At the ML-r2SCAN with HSE06 band edges level, nitrogen replacing sulfur in Ca1 Ga3 S7 Tb1 in P2_1 (defect formation energy minimized over growth conditions) (remark: further charges may be stable) shows a defect formation energy at mid-gap of 1.20 eV.
According to ML-r2SCAN with HSE06 band edges, lithium replacing beryllium in Be8 Cu3 Ga4 K1 S16 in P-1 (defect formation energy minimized over growth conditions) (remark: further charges may be stable) has a defect formation energy at mid-gap of -0.39 eV.
At the ML model of the study of a defect (r2SCAN, against HSE06's band edges) level, hydrogen in an interstitial position in ordered CdSe0.25S0.75 in Pmn2_1 (remark: further charges may be stable) shows an energy of formation of the defect with the Fermi energy at the gap centre, in the growth limit that favours it of 1.20 eV.
At the ML-r2SCAN+rVV10 with HSE06 band edges level, a selenium self-interstitial in Na1 Se2 Tm1 in R-3m (defect formation energy minimized over growth conditions) (remark: further charges may be stable) shows a defect formation energy at mid-gap of 1.95 eV.